Surrogate-model predictions

The (Ti_{Ga}–Si_{Sb}) defect complex in zincblende gallium antimonide was studied in ML-HSE, where its binding energy for E_F at the VBM (energy released on pairing) equals 0.31 eV. Within estimated HSE, the (Ga_{Hf}–F_{O}) defect complex in zircon-type hafnium orthosilicate is found to have a binding energy for F_{O}^{+} + Ga_{Hf}^{0} -> (F_{O}-Ga_{Hf})^{+} (energy released on pairing) of 0.49 eV. Within ML-estimated HSE, a monovacancy neighboring a substitutional vanadium impurity in cubic diamond (carbon) (remark: shallow levels aren't counted) is found to have a (-/2-) defect level above the top of the valence band of 4.19 eV. Within ML-HSE, the (Nb_{Zr}–Mg_{Zr}) defect complex in m-zirconium dioxide (remark: shallow levels aren't counted) is found to have a (2-/3-) defect level below the bottom of the conduction band of 0.37 eV.